At the ML-r2SCAN+rVV10 level, Cu(111) on RuB2(210) (ruthenium diboride structure) (remark: this method failed a lab check) shows a separation work of 3.18 J/m2.
According to ML-r2SCAN+rVV10, a CuPd (110) coating on SnO2-ended BaSnO₃ (001) (remark: this method failed a lab check) has a separation work of 1.73 J/m2.
According to ML-r2SCAN+rVV10, a Fe (110) coating on Ti-ended Ti₂AlN (0001) (remark: this method failed a lab check) has a separation work of 5.16 J/m2.
According to ML-r2SCAN+rVV10, a CuPd (110) coating on VN (001) (remark: this method failed a lab check) has a separation work of 2.15 J/m2.
According to ML-r2SCAN+rVV10, a Ru (0001) coating on Sr-ended SrMoO₃ (001) (remark: this method failed a lab check) has a separation work of 1.42 J/m2.
According to ML-r2SCAN+rVV10, Co(0001) on N-ended Ti3AlN(001) (antiperovskite structure) (remark: this method failed a lab check) has a separation work of 3.42 J/m2.
At the ML-r2SCAN+rVV10 level, an Ag (111) coating on RuO₂ (101) (remark: this method failed a lab check) shows a separation work of 1.31 J/m2.
At the ML-r2SCAN+rVV10 level, a Rh (001) coating on HfGeO₄ (001) (remark: this method failed a lab check) shows a separation work of 1.56 J/m2.
According to ML-r2SCAN+rVV10, a CuPd (110) coating on layered boron nitride-type BN (0001) (remark: this method failed a lab check) has a separation work of 0.56 J/m2.
According to ML-r2SCAN+rVV10, a Cu₃Au (111) coating on Sr-ended SrMoO₃ (001) (remark: this method failed a lab check) has a separation work of 1.30 J/m2.
According to ML-r2SCAN+rVV10, Nb(110) on SnO2(100) (rutile structure) (remark: this method failed a lab check) has a separation work of 4.34 J/m2.
According to ML-r2SCAN+rVV10, Pb(111) on CaF2(110) (fluorite structure) (remark: this method failed a lab check) has a separation work of 0.33 J/m2.
According to ML-r2SCAN+rVV10, a La (111) coating on Ti-ended Ti₂SC (0001) (remark: this method failed a lab check) has a separation work of 2.82 J/m2.
At the ML-r2SCAN+rVV10 level, Cr(110) on MgF2(110) (rutile structure) (remark: this method failed a lab check) shows a separation work of 0.81 J/m2.
At the ML-r2SCAN+rVV10 level, Co(0001) on CdF2(111) (fluorite structure) (remark: this method failed a lab check) shows a separation work of 0.90 J/m2.
At the ML-r2SCAN+rVV10 level, a Pt (111) coating on RuB₂ (110) (remark: this method failed a lab check) shows a separation work of 4.22 J/m2.
At the ML-r2SCAN+rVV10 level, a Pd (001) coating on Si-ended CoSi (111) (remark: this method failed a lab check) shows a separation work of 4.02 J/m2.
According to ML-r2SCAN+rVV10, a Sb (0001) coating on WB (112) (remark: this method failed a lab check) has a separation work of 1.11 J/m2.
At the ML-r2SCAN+rVV10 level, a Ni (111) coating on diamond-type C (001) (remark: this method failed a lab check) shows a separation work of 3.98 J/m2.
At the ML-r2SCAN+rVV10 level, a Ni (111) coating on Ta₂O₅ (100) (remark: this method failed a lab check) shows a separation work of 1.23 J/m2.
According to ML-r2SCAN+rVV10, a Nb (110) coating on Al₂SiO₅ (001) (remark: this method failed a lab check) has a separation work of 1.52 J/m2.
At the ML-r2SCAN+rVV10 level, an AgMg (110) coating on HfN (001) (remark: this method failed a lab check) shows a separation work of 1.84 J/m2.
At the ML-r2SCAN+rVV10 level, a Zn (0001) coating on YOF (0001) (remark: this method failed a lab check) shows a separation work of 0.36 J/m2.
At the ML-r2SCAN+rVV10 level, Pd(111) on Al-ended Ti3AlC2(0001) (312 MAX structure) (remark: this method failed a lab check) shows a separation work of 4.60 J/m2.
At the ML-r2SCAN+rVV10 level, a Sc (0001) coating on HfC (110) (remark: this method failed a lab check) shows a separation work of 4.79 J/m2.
At the ML-r2SCAN+rVV10 level, an In (101) coating on KCl (001) (remark: this method failed a lab check) shows a separation work of 0.25 J/m2.
At the ML-r2SCAN+rVV10 level, Sn(100) on GeO2(110) (rutile structure) (remark: this method failed a lab check) shows a separation work of 0.95 J/m2.
According to ML-r2SCAN+rVV10, an Ag (001) coating on BaWO₄ (101) (remark: this method failed a lab check) has a separation work of 0.44 J/m2.
At the ML-r2SCAN+rVV10 level, W(110) on Ga2O3(100) (β-gallia structure) (remark: this method failed a lab check) shows a separation work of 1.59 J/m2.
According to ML-r2SCAN+rVV10, a Cu₃Au (111) coating on LaScO₃ (001) (remark: this method failed a lab check) has a separation work of 1.13 J/m2.
At the ML-r2SCAN+rVV10 level, a W (110) coating on Ca-ended CaTiO₃ (010) (remark: this method failed a lab check) shows a separation work of 1.45 J/m2.